Predictions of a model fitted to DFT for possibly hypothetical materials (not calculations)

Within ML-r2SCAN+rVV10, Pm-3m RuAl(110) on I-4 Ni3P(100), fit 3 (remark: this method failed a lab check) is found to have a work of separation of 3.98 J/m².
Pm-3m TbHg(111) on Fm-3m NaCl(110) was studied in ML-r2SCAN+rVV10 (remark: this method failed a lab check), where its work of separation equals 0.78 J/m².
P-6m2 LiPd(10-10) on Fd-3m YNi2(111) was studied in ML-r2SCAN+rVV10 (remark: this method failed a lab check), where its work of separation equals 3.55 J/m².
a film of Sr2Ta2O7 (010) on TaON (11-1) was studied in ML-r2SCAN+rVV10 (remark: this method failed a lab check), where its work of separation equals 1.01 J/m².
Within ML-r2SCAN+rVV10, a film of Ni3S2 (10-11) on TiRu (110) (remark: this method failed a lab check) is found to have a work of separation of 3.10 J/m².
Fm-3m Ag(111) on I4/mcm Hf2Si(101), fit 2 was studied in ML-r2SCAN+rVV10 (remark: this method failed a lab check), where its work of separation equals 2.45 J/m².
a film of InGaSb2 (100) [zincblende (110)] on PbS (100) was studied in ML-r2SCAN+rVV10 (remark: this method failed a lab check), where its work of separation equals 0.40 J/m².
C2/m HgCdO2(100) on Fd-3m La2Zr2O7(110) was studied in ML-r2SCAN+rVV10 (remark: this method failed a lab check), where its work of separation equals 0.72 J/m².
a film of MnPt (110) on NiGe (001) was studied in ML-r2SCAN+rVV10 (remark: this method failed a lab check), where its work of separation equals 2.99 J/m².
a film of Ag2BaS2 (0001) on CuAl (001) was studied in ML-r2SCAN+rVV10 (remark: this method failed a lab check), where its work of separation equals 1.71 J/m².
Within ML-r2SCAN+rVV10, Fddd TiSi2(001) on I-42d CuGaSe2(101) (remark: this method failed a lab check) is found to have a work of separation of 1.32 J/m².
Fm-3m RbH(110) on C2/c Bi2Se3O10(100) was studied in ML-r2SCAN+rVV10 (remark: this method failed a lab check), where its work of separation equals 0.80 J/m².
a film of La4Ti3O12 (0001) on LaOBr (001) was studied in ML-r2SCAN+rVV10 (remark: this method failed a lab check), where its work of separation equals 0.40 J/m².
P42/mnm IrO2(110) on P42/mnm TiO2(100) was studied in ML-r2SCAN+rVV10 (remark: this method failed a lab check), where its work of separation equals 1.74 J/m².
Within ML-r2SCAN+rVV10, a film of AgAlSe2 (101) on Al (111), lattice match 2 (remark: this method failed a lab check) is found to have a work of separation of 0.93 J/m².
a film of CuMnAs (110) on ferroelectric orthorhombic ZrO2 (100), lattice match 2 was studied in ML-r2SCAN+rVV10 (remark: this method failed a lab check), where its work of separation equals 0.99 J/m².
a film of Hf3Te2 (001) on B6As (10-11) was studied in ML-r2SCAN+rVV10 (remark: this method failed a lab check), where its work of separation equals 0.71 J/m².
P42/mnm SnO2(100) on I4/mcm RbN3(001) was studied in ML-r2SCAN+rVV10 (remark: this method failed a lab check), where its work of separation equals 0.72 J/m².
a film of GdGaO3 (001) on RuAl2 (111) was studied in ML-r2SCAN+rVV10 (remark: this method failed a lab check), where its work of separation equals 2.10 J/m².
a film of RbDyO2 (10-14) on BaSnO3 (100), lattice match 2 was studied in ML-r2SCAN+rVV10 (remark: this method failed a lab check), where its work of separation equals 2.04 J/m².
a film of TiIr3 (110) on Mo (110) was studied in ML-r2SCAN+rVV10 (remark: this method failed a lab check), where its work of separation equals 5.65 J/m².
Within ML-r2SCAN+rVV10, a film of WTe2 (001) on AlAs (100), lattice match 2 (remark: this method failed a lab check) is found to have a work of separation of 0.36 J/m².
Within ML-r2SCAN+rVV10, a film of RbHoSe2 (0001) on KAuO2 (011), lattice match 2 (remark: this method failed a lab check) is found to have a work of separation of 0.35 J/m².
a film of InGaP2 (112) [zincblende (110)] on cubic C (100) was studied in ML-r2SCAN+rVV10 (remark: this method failed a lab check), where its work of separation equals 3.00 J/m².